ML-r²SCAN gives the interface between CaGe₂ and CdZnTe₂ (110) an interface energy E_int of -0.60 J m-2.
ML-r2SCAN with HSE06 band edges gives a fluorine-for-oxygen substitution (F_O) in CaPdP₂O₇ [Imma] (remark: further charges may be stable) an acceptor ionization energy (0/-1) of 1.73 eV.